cubic ordered Cs$_{0.75}$K$_{0.25}$Li$_2$Sb$_{0.25}$As$_{0.75}$ (Fm$\bar{3}$m) / ML-r²SCAN with spin–orbit coupling / conduction-band spin splitting Δ$_c$: 0 meV
rhombohedral FrBiF$_6$ (R$\bar{3}$) / ML-r²SCAN with spin–orbit coupling / conduction-band spin splitting Δ$_c$: 0 meV